Predictions of a model fitted to DFT for materials that may not exist:

ML-r2SCAN meta-GGA run on CrB/CdTe(110) interface finished: interfacial energy σ = 2.26 J m⁻²
ML-r2SCAN meta-GGA run on Y/O-terminated diamond(001) interface finished: interfacial energy σ = -7.06 J m⁻²
ML-r2SCAN meta-GGA run on Li/ZnO(0001) interface finished: interfacial energy σ = -6.66 J m⁻²
ML-r2SCAN meta-GGA run on Sb on N-terminated diamond(001) finished: interfacial energy σ = 3.59 J m⁻²
ML-r2SCAN meta-GGA run on NbO/ZnO(10-10) interface finished: interfacial energy σ = -2.18 J m⁻²
ML-r2SCAN meta-GGA run on ZrCr2/InAlAs2(001) interface finished: interfacial energy σ = -0.02 J m⁻²
ML-r2SCAN meta-GGA run on RhAs on AlN(10-10) finished: interfacial energy σ = 2.20 J m⁻²
ML-r2SCAN meta-GGA run on Hf3Si2/InGaP2(110) interface finished: interfacial energy σ = 0.43 J m⁻²